amorphous Hf0.7Tl0.3O1.85 on 4H-SiC by ML-r²SCAN with hybrid band edges (remark: a learned potential made the glass; this method failed a lab check) => conduction band offset (CBO, Hf0.7Tl0.3O1.85 minus 4H-SiC) 0.0 eV
a-Sn0.7Al0.3O1.15/GaN stack by ML-r²SCAN with hybrid band edges (remark: a learned potential made the glass; this method failed a lab check) => conduction band offset (CBO, Sn0.7Al0.3O1.15 minus GaN) -0.2 eV
a-Ca0.9Al0.1O1.05/Si3Ge stack by ML-r²SCAN with hybrid band edges (remark: a learned potential made the glass; this method failed a lab check) => conduction band offset (CBO, Ca0.9Al0.1O1.05 minus Si3Ge) 1.5 eV
a-GaO1.29N0.14/4H-SiC stack by ML-r²SCAN with hybrid band edges (remark: a learned potential made the glass; this method failed a lab check) => conduction band offset (CBO, Ga1O1.29N0.14 minus 4H-SiC) -1.1 eV
a-La2O3/4H-SiC stack by ML-r²SCAN with hybrid band edges (remark: a learned potential made the glass; this method failed a lab check) => conduction band offset (CBO, La2O3 minus 4H-SiC) 0.0 eV
amorphous Ta0.9Pr0.1O2.4 on GaN by ML-r²SCAN with hybrid band edges (remark: a learned potential made the glass; this method failed a lab check; 4f levels left out) => conduction band offset (CBO, Ta0.9Pr0.1O2.4 minus GaN) 1.4 eV
a-Ga0.5Hf0.5O1.27N0.32/4H-SiC stack by ML-r²SCAN with hybrid band edges (remark: a learned potential made the glass; this method failed a lab check) => conduction band offset (CBO, Ga0.5Hf0.5O1.27N0.32 minus 4H-SiC) 0.0 eV
a-Hf0.7Ta0.3O1.31N0.56/SiGe3 stack by ML-r²SCAN with hybrid band edges (remark: a learned potential made the glass; this method failed a lab check) => conduction band offset (CBO, Hf0.7Ta0.3O1.31N0.56 minus SiGe3) 1.3 eV
amorphous Y0.7La0.3O1.09P0.27 on GaN by ML-r²SCAN with hybrid band edges (remark: a learned potential made the glass; this method failed a lab check) => conduction band offset (CBO, Y0.7La0.3O1.09P0.27 minus GaN) 1.2 eV
amorphous La0.8Y0.2O1.09N0.27 on monolayer MoS2 by ML-r²SCAN with hybrid band edges (remark: a learned potential made the glass; this method failed a lab check) => conduction band offset (CBO, La0.8Y0.2O1.09N0.27 minus MoS2) 2.6 eV
a-Ba0.5Si0.5O1.09N0.27/4H-SiC stack by ML-r²SCAN with hybrid band edges (remark: a learned potential made the glass; this method failed a lab check) => conduction band offset (CBO, Ba0.5Si0.5O1.09N0.27 minus 4H-SiC) 1.1 eV
amorphous Lu0.5Ca0.5O0.91N0.23 on 4H-SiC by ML-r²SCAN with hybrid band edges (remark: a learned potential made the glass; this method failed a lab check) => conduction band offset (CBO, Lu0.5Ca0.5O0.91N0.23 minus 4H-SiC) -0.4 eV
amorphous ScGaO4 on GaN by ML-r²SCAN with hybrid band edges (remark: a learned potential made the glass; this method failed a lab check) => conduction band offset (CBO, ScGaO4 minus GaN) 1.5 eV
a-Ba0.8Be0.2O/GaN stack by ML-r²SCAN with hybrid band edges (remark: a learned potential made the glass; this method failed a lab check) => conduction band offset (CBO, Ba0.8Be0.2O1 minus GaN) 0.9 eV
amorphous Pr2Si2O7 on monolayer MoS2 by ML-r²SCAN with hybrid band edges (remark: a learned potential made the glass; this method failed a lab check; 4f levels left out) => conduction band offset (CBO, Pr2Si2O7 minus MoS2) 3.3 eV
amorphous Ta0.7Sr0.3O1.25N0.53 on monolayer MoS2 by ML-r²SCAN with hybrid band edges (remark: a learned potential made the glass; this method failed a lab check) => conduction band offset (CBO, Ta0.7Sr0.3O1.25N0.53 minus MoS2) 1.8 eV